Estimates, from a fitted model

# ML-estimated thermal conductivity [W/(cm K)]; ML-estimated elastic modulus [gigapascals]
Te₀.₄O₀.₆ = 0.029 65
NdGaBr₃ = 0.0063 26.0
LiY₀.₈Lu₀.₂F₄ = 0.045 92
KTbCs₂F₆ = 0.011 41.2
Ag₃SiP₇ = 0.016 95
CeAgS2 (R-3m) = 0.012 68
Si₃N₃.₇₁Se₀.₀₁₃₂O₀.₂₀₆₈ = 0.35 307
La₅S₇ = 0.023 86
Sm3Dy5Pb3O18 = 0.016 174
GeSb₂Zn = 0.074 72
In0.9Al0.1As1.58Te0.39 = 0.021 60
Pb₀.₈₇Ge₀.₁₃O = 0.012 52
Tb₃Zr₇Co₆P₁₀ = 0.14 229
Hf₃SbS₃ (Pnma, #62) = 0.054 126
Y₅Ni₄Sn₂ = 0.15 98
BaCaPdO₃ = 0.026 139
CsAgSe (Pnma, #62) = 0.0051 20.7
Cd₀.₂₉Mn₀.₇₁Te = 0.019 33.2
ordered In₁.₅Ga₀.₅S₃ = 0.014 54
Al₀.₆₄B₀.₃₆N (P6₃mc, #186) = 0.25 365
Al₄SnO₈ = 0.09 252
ZnBr₀.₈Cl₁.₂ = 0.014 20.9
MgSb₂Si = 0.10 57
Yb5Cu2 = 0.074 31.7